{"formula": "Ag2 As2 Cs2 Zn1", "sg": "No. 2", "xc": "ML-r2SCAN+rVV10", "hole mass [m_e]": 1.01}
{"formula": "F4 Ge1 Mg1", "sg": "No. 5", "xc": "ML-r2SCAN+rVV10", "hole mass [m_e]": 2.93}
{"formula": "Ba1 C1 I6 O18", "sg": "No. 2", "xc": "ML-DFT-r2SCAN", "hole mass [m_e]": 5.2}
{"formula": "KNaHfGeO5", "sg": "P21", "xc": "ML-r2SCAN+rVV10", "hole mass [m_e]": 3.3}
{"formula": "Al2 S4 Sr1", "sg": "No. 166", "xc": "ML-r2SCAN+rVV10", "hole mass [m_e]": 1.64}
{"formula": "Ba1 Li2 S3 Si1 Te1", "sg": "No. 1", "xc": "ML-r2SCAN+rVV10", "hole mass [m_e]": 0.93}
{"formula": "Nb1 O11 Ti3 V1", "sg": "No. 11", "xc": "ML-r2SCAN+rVV10", "hole mass [m_e]": 3.15}
{"formula": "Ba1 Cu1 Se4 Ta1", "sg": "No. 11", "xc": "ML-r2SCAN+rVV10", "hole mass [m_e]": 1.20}
{"formula": "Cd2 Cs2 Po2 S1", "sg": "No. 12", "xc": "ML-r2SCAN+rVV10", "hole mass [m_e]": 0.75}
{"formula": "Br2 Cd2 S1", "sg": "No. 166", "xc": "ML-r2SCAN+rVV10", "hole mass [m_e]": 1.43}
{"formula": "Ca6 O21 Si2 Sr1 V4", "sg": "No. 2", "xc": "ML-DFT-r2SCAN", "hole mass [m_e]": 11.8}
{"formula": "CsKPbF6", "sg": "P3m1", "xc": "ML-DFT-r2SCAN", "hole mass [m_e]": 17.6}
{"formula": "Mo1 N1 Na5 O4", "sg": "No. 63", "xc": "ML-DFT-r2SCAN", "hole mass [m_e]": 13.9}
{"formula": "Be4 Br1 F6 H1 N2", "sg": "No. 1", "xc": "ML-r2SCAN+rVV10", "hole mass [m_e]": 4.6}
{"formula": "MgTiPt2Sb2", "sg": "I-42d", "xc": "ML-DFT-r2SCAN", "hole mass [m_e]": 0.55}
{"formula": "Ca2 Co6 Cr2 O30 Sn9", "sg": "No. 5", "xc": "ML-r2SCAN+U", "hole mass [m_e]": 14.7}
{"formula": "O6 Pa1 Ru1 Sr1", "sg": "No. 163", "xc": "ML-DFT-r2SCAN", "hole mass [m_e]": 6.8}
{"formula": "Ho18 O41 V12", "sg": "No. 8", "xc": "ML-r2SCAN+U", "hole mass [m_e]": 11.1}
{"formula": "Br4 Cl1 H9 O3 Pb12", "sg": "No. 9", "xc": "ML-r2SCAN+rVV10", "hole mass [m_e]": 1.46}
{"formula": "Ba1 Hf7 O15", "sg": "No. 2", "xc": "ML-DFT-r2SCAN", "hole mass [m_e]": 4.8}
{"formula": "Fe1 Mn1 O4 Y1", "sg": "No. 1", "xc": "ML-DFT-r2SCAN", "hole mass [m_e]": 4.9}
{"formula": "Br10 Co1 Cr6", "sg": "No. 2", "xc": "ML-r2SCAN+rVV10", "hole mass [m_e]": 7.2}
{"formula": "CsEuI3", "sg": "Pm-3m", "xc": "ML-r2SCAN+rVV10", "hole mass [m_e]": 19.6}
{"formula": "B9 Cs4 Se9", "sg": "No. 2", "xc": "ML-r2SCAN+rVV10", "hole mass [m_e]": 4.0}
{"formula": "Cl6 Cs1 Li1 Ru1", "sg": "No. 149", "xc": "ML-r2SCAN+rVV10", "hole mass [m_e]": 11.9}
{"formula": "O6 Pd1 Rh1 Y2", "sg": "No. 2", "xc": "ML-DFT-r2SCAN", "hole mass [m_e]": 3.8}
{"formula": "K3 O3 Sc1", "sg": "No. 14", "xc": "ML-r2SCAN+U", "hole mass [m_e]": 17.4}
{"formula": "Ba2 Hf1 Te4", "sg": "No. 139", "xc": "ML-HSE06 with spin-orbit coupling where it matters, averaged at 300 K, over all directions", "mean hole mass in HSE06 [mₑ]": 0.51}
{"formula": "Ca2 In1 Nb1 O6", "sg": "No. 225", "xc": "ML-DFT-r2SCAN", "hole mass [m_e]": 1.84}
{"formula": "Ag2 Bi2 K3 Rb1", "sg": "No. 6", "xc": "ML-r2SCAN+rVV10", "hole mass [m_e]": 2.64}
{"formula": "TlAlGeO4", "sg": "P31c", "xc": "ML-DFT-r2SCAN", "hole mass [m_e]": 2.82}
{"formula": "Cs2 F19 Fe2 Na4 Pu2", "sg": "No. 53", "xc": "ML-r2SCAN+U", "hole mass [m_e]": 45}